Surrogate-model predictions

Task: estimate the ML-predicted r²SCAN+rVV10 result for tetragonal Ir<sub>3</sub>Si(101) covered by monoclinic Pt<sub>5</sub>Se<sub>4</sub>(001).
Answer: work of separation 2.14 J m-2

Task: estimate the ML-predicted r²SCAN+rVV10 result for I4/m Ti4O5(101) on I4/mcm W5Si3(110).
Answer: work of separation 3.83 J m-2